YCu3Ga2 [Cmmm], (010) surface
functional: ML-DFT (r2SCAN)
work function φ: 4.0 eV

TiPt6Zn5 [C2/m]
functional: ML-DFT (r2SCAN)
free-carrier plasma frequency: 4.5 eV

cubic CoSi2(110) on rock-salt NbN(100)
functional: ML-r²SCAN+rVV10
remark: this method failed a lab check
work of separation: 2.3 J m-2

amorphous Si0.89B0.11O1.775N0.113
functional: ML-DFT (r2SCAN)
remark: a learned potential made the glass
static relative permittivity: 3.9

amorphous 61.9SiO2–21.9Ta2O5–7.1Ga2O3–9MgO (mol%)
functional: ML-r²SCAN+rVV10
remark: a learned potential made the glass
modulus of elasticity: 72 GPa

IrSn2 on β-Ga2O3(100)
functional: ML-r²SCAN with HSE06 band edges
remark: this method failed a lab check
n-SBH: 0.6 eV

elemental chromium [Im-3m], Sr at infinite dilution
functional: ML-DFT (r2SCAN)
solution energy relative to the elemental solute: 5.5 eV

ZnSiNiTe2Pd2 [P63/mmc]
functional: ML-hybrid DFT (HSE06)
predicted band gap: 0.0 eV